Estimated by a model fitted to DFT

Ir3Si4(100) on top of AlTi4N3(0001) by estimated r2SCAN+rVV10 -> work of separation (WoS) 4.6 J m-2
InP(100) on top of PrOCl(001) by estimated r2SCAN+rVV10 -> work of separation (WoS) 0.5 J m-2
Ag(100) on top of Y2BiO2(101) by estimated r2SCAN+rVV10 -> work of separation (WoS) 1 J m-2
LuMg(111) on top of cubic La(100) by estimated r2SCAN+rVV10 -> work of separation (WoS) 1.8 J m-2
MgSe(100) on top of Cu2ZnSnSe4(100) by estimated r2SCAN+rVV10 -> work of separation (WoS) 0.4 J m-2
GaAs(110) on top of LaLuO3(100) by estimated r2SCAN+rVV10 -> work of separation (WoS) 1.5 J m-2
GaAs(110) on top of KNdS2(0001) by estimated r2SCAN+rVV10 -> work of separation (WoS) 0.2 J m-2
Fm-3m Co(100) on R-3c Zr3O(11-23) by estimated r2SCAN+rVV10 -> work of separation (WoS) 4.4 J m-2
As(0001) on top of PdCoO2(0001) by estimated r2SCAN+rVV10 -> work of separation (WoS) 2.9 J m-2
Ti3B4(001) on top of Nb4AlC3(0001) by estimated r2SCAN+rVV10 -> work of separation (WoS) 3.5 J m-2
HfIr3(111) on top of SrZnO2(001) by estimated r2SCAN+rVV10 (remark: this method failed a lab check: work of separation) -> work of separation (WoS) 2.2 J m-2
CaIn2P2(0001) on top of tetragonal BaTiO3(110) by estimated r2SCAN+rVV10 -> work of separation (WoS) 1.2 J m-2
I4/mcm CuAl2(110) on P4/mbm YB4(110) by estimated r2SCAN+rVV10 -> work of separation (WoS) 2.8 J m-2
Pt(111) on top of RbI(100) by estimated r2SCAN+rVV10 (remark: this method failed a lab check: work of separation) -> work of separation (WoS) 0.7 J m-2
Au(111)/Sr-terminated SrZrO3(010) (orthorhombic perovskite type) interface by estimated r2SCAN+rVV10 (remark: this method failed a lab check: a work of adhesion's change between two substrates) -> interfacial cleavage energy 0.9 J m-2
HoMg(110) on top of Ac2O3(01-11) by estimated r2SCAN+rVV10 (remark: this method failed a lab check: work of separation) -> work of separation (WoS) 1.3 J m-2